# Approximate values from a learned model (not simulated directly)

a-SiO2/(Ba,Sm)Ox/a-HfO2 (Ba:Sm = 75:25 in the interlayer) was studied in ML-r2SCAN (remark: a learned potential made the glass; this method failed a lab check; the HfO2 is largely crystalline), where its threshold shift equals -1.19 V.
a-SiO2/(Ac,Zr)Ox/a-HfO2 (Ac:Zr = 75:25 in the interlayer) was studied in ML-r2SCAN (remark: a learned potential made the glass; this method failed a lab check; the HfO2 is largely crystalline), where its threshold shift equals -0.51 V.